Output of a DFT surrogate for materials that may not exist (not first-principles results).

CaHfZrAs2O10 (space group No. 38); ML-DFT-r2SCAN; static dielectric constant ε0: 15
cesium aluminum antimonide Cs3AlSb2 (space group No. 72); ML-HSEsol; static dielectric constant ε0: 11
NiMoO4 (space group P2/c); ML-PBEsol+U; static dielectric constant ε0: 17
Ca3CeY6Mo3HO19 (space group No. 1); ML-r2SCAN+U and HSE06; static dielectric constant ε0: 18
Zr3Sc2Si7O23 (space group No. 6); ML-DFT-r2SCAN; static dielectric constant ε0: 9
Ho2SbO2 (space group No. 139); ML-PBEsol+U; static dielectric constant ε0: 23
barium calcium manganese telluride BaCaMnTe3 (space group No. 112); ML-r2SCAN and r2SCAN+rVV10; static dielectric constant ε0: 12
I-copper tungsten selenide; ML-r2SCAN and r2SCAN+rVV10; static dielectric constant ε0: 8